Estimated by a model fitted to DFT

| compound | method | remark | work of separation W_sep [J/m2] |
|---|---|---|---|
| cubic LaRu2(100) on an orthorhombic Bi2S3(100) substrate | estimated r2SCAN+rVV10 | this method failed a lab check: work of separation | 1.9 |
| Fe(110) on Ta-terminated ε-TaN-type TaN(0001) | estimated r2SCAN+rVV10 | this method has passed no lab check, and failed one on pairs that react | 5.6 |
| cubic HfN(100) on an A15 Cr3Si(100) substrate | estimated r2SCAN+rVV10 | - | 4.1 |
| cubic antiperovskite K3OI(100) on a rhombohedral TlErS2(0001) substrate | estimated r2SCAN+rVV10 | - | 0.5 |